Estimates, from a fitted model

ML-estimated forbidden gap [eV]:
CdGeP1.95As0.05 = 1.7
HgS2Sr = 2.2
BaTa2Y1.97Bi0.03O9 = 4.3
Ca0.98Sr0.02F2 = 11.3
P6Pt3W2O24 = 2.4
AlBaNO = 3.7
LaCd4B3S10 = 2.8
K3Nd0.8Tb0.2Br6 = 4.8
Li2HfSe0.9S0.1O6 = 4.5
Hg3Cr5Tl3Se12 = 0.59
ErAgO2 = 3.6
Al0.97Ga0.03P = 2.5
trigonal CuNdSSe (P3m1, no. 156) = 2.0
Cu7GeSe4.8S0.2I = 1.3
ZnNb2S5 = 0.8
BiOBr0.45I0.55 = 1.8
SnS0.5O0.5 = 1.1
BiBa2AsSe5 = 1.2
Ga1.9Ti0.1O3 = 4.8
orthorhombic Na0.5Zn0.5Ge1.6Ga0.4N3 (Cmc21, no. 36) = 3.2
selane (H2Se) = 4.2
Ag3InSe3 = 1.0
Pr2O2TiN2 = 1.9
MgNaP = 1.9
Ta2Nb2Cs2S11 = 1.3
ZnBa2Si2S7 = 4.1
Sc0.85Fe0.15F3 = 5.1
Rh6In32S21 = 1.3
SbMnTe = 0.67
CuZnSO = 1.2
Cu3Ti4MgSiO14 = 2.0
Ba0.95Sr0.05Cu2SiSe4 = 2.6